Estimated by a model fitted to DFT

Crystal & Symmetry & System & Functional & Remark & Result \\
\hline
cubic GaSb & - & complex formed by O substituting for Sb and O substituting for Sb & ML-HSE & shallow levels aren't counted & (+2/0) defect level above the top of the valence band 0.08 eV \\
zinc blende GaAs & - & complex formed by S substituting for As and interstitial Li & estimated HSE & - & E$_{b}$ for S$_{As}$ (q = +1) + Li$_{i}$ (q = +1) + 2 e⁻ → (S$_{As}$–Li$_{i}$) (q = 0) (energy released on pairing) -0.03 eV \\
HfO$_{2}$ & Pca2$_{1}$, no. 29 & complex formed by Na substituting for Hf and interstitial H & estimated HSE & - & E$_{b}$ for Na$_{Hf}$ (q = -1) + H$_{i}$ (q = +1) → (Na$_{Hf}$–H$_{i}$) (q = 0) (energy released on pairing) 0.8 eV \\
4H-SiC & - & complex formed by Nb substituting for C and interstitial N & ML-HSE & - & E$_{b}$ for Nb$_{C}$ (q = +1) + N$_{i}$ (q = -1) → (Nb$_{C}$–N$_{i}$) (q = 0) (energy released on pairing) 1.52 eV \\
α-Al2O3 & R-3c & B on Al's site next to interstitial O & ML-estimated HSE & shallow levels aren't counted & (-2/-4) defect level below the bottom of the conduction band 0.42 eV \\
hexagonal La2O3 & P-3m1 & Cu on La's site next to interstitial Be & ML-HSE & - & E$_{b}$ for Cu$_{La}$ (q = -2) + Be$_{i}$ (q = +2) → (Cu$_{La}$–Be$_{i}$) (q = 0) (energy released on pairing) 1.61 eV \\
diamond cubic Si & - & complex formed by a substitutional Pd atom and interstitial Cr & estimated HSE & - & E$_{b}$ for Pd$_{Si}$ (q = -1) + Cr$_{i}$ (q = +1) → (Pd$_{Si}$–Cr$_{i}$) (q = 0) (energy released on pairing) 1.36 eV \\
diamond-cubic Ge & Fd$\bar{3}$m, no. 227 & Ge-vacancy-assisted migration of Ge-site P, q = +1 & ML-HSE & - & migration barrier 1.4 eV \\
beta-Ga$_{2}$O$_{3}$ & - & complex formed by Li substituting for Ga and a native O interstitial & surrogate HSE & - & E$_{b}$ for Li$_{Ga}$ (q = -2) + O$_{i}$ (q = -2) → (Li$_{Ga}$–O$_{i}$) (q = -4) (energy released on pairing) -1.02 eV \\
bixbyite In$_{2}$O$_{3}$ & Ia$\bar{3}$, no. 206 & O-vacancy-assisted migration of O-site C, q = 0 & ML-predicted r²SCAN & - & migration barrier 1.92 eV \\
ordered zinc blende SiGe & F$\bar{4}$3m, no. 216 & migration of the vanadium interstitial, q = +1 & ML-estimated r²SCAN & - & migration barrier 1.11 eV \\
InGaZnO$_{4}$ & P2/m, no. 10 & complex formed by Si substituting for Ga and a native O interstitial, ordered alloy & estimated HSE & shallow levels aren't counted & (+2/+1) defect level below the bottom of the conduction band 2.9 eV \\
B4 ZnO & - & complex formed by Ag substituting for Zn and Si substituting for O & ML-estimated HSE & - & E$_{b}$ for Ag$_{Zn}$ (q = 0) + Si$_{O}$ (q = +1) → (Ag$_{Zn}$–Si$_{O}$) (q = +1) (energy released on pairing) 2.19 eV \\
HfSiO4 & I41/amd & N on O's site next to Se on O's site & surrogate HSE & - & E$_{b}$ for N$_{O}$ (q = 0) + Se$_{O}$ (q = 0) → (N$_{O}$–Se$_{O}$) (q = 0) (energy released on pairing) 0.43 eV \\
2H-WSe$_{2}$ & P6$_{3}$/mmc, no. 194 & complex formed by Hf substituting for W and a Se vacancy & ML-HSE & shallow levels aren't counted & (-1/-2) defect level below the bottom of the conduction band 0.77 eV \\
wurtzite GaN & - & complex formed by Ge substituting for Ga and interstitial C & estimated HSE & shallow levels aren't counted & (+1/0) defect level above the top of the valence band 2.32 eV \\